Values estimated by a neural network (not simulated directly)

## Pb₃Sn₉Ta₄F₄₄ [P4₃2₁2, No. 96]
ML-r2SCAN+rVV10, averaged at 300 K results
average hole effective mass: 7.8 m_e

## Ca₄Te₃Se [P1̄, No. 2]
ML-HSE06 results
estimated energy gap: 2.37 eV

## interface of SrTiO₃ with Ba₀.₅Pb₀.₅Hf₀.₇₅Sn₀.₂₅O₃ on a (001) KTaO₃ substrate
an ML model of a dielectric-dependent hybrid + SOC results
remark: this method failed a lab check
conduction-band edge of Ba₀.₅Pb₀.₅Hf₀.₇₅Sn₀.₂₅O₃ above that of SrTiO₃: 0.92 eV

## Fe₂Sb₂H (010) surface [Cmce, No. 64]
ML-r2SCAN results
E_surf: 0.37 J m⁻²

## non-crystalline Ge₄₃As₁₃Te₄₄
ML-r2SCAN+rVV10 results
remark: a learned potential made the glass
density (d): 5.39 g/cm3

## Al₃₄LaBN₃₆ [P3m1, No. 156]
ML-r2SCAN results
bulk modulus: 207 GPa

## In0.3125Ga0.6875As0.6875P0.3125/In0.3125Al0.1875Ga0.5As on GaAs(001)
ML-HSE06 + SOC results
remark: this method failed a lab check
valence-band edge of In₀.₃₁₂₅Ga₀.₆₈₇₅As₀.₆₈₇₅P₀.₃₁₂₅ above that of In₀.₃₁₂₅Al₀.₁₈₇₅Ga₀.₅As: -0.07 eV

## Pt₃Pd₆Mn₂Sr (112) surface [P4₂/mmc, No. 131]
ML-RPBE results
RPBE Ead(OH): -0.15 eV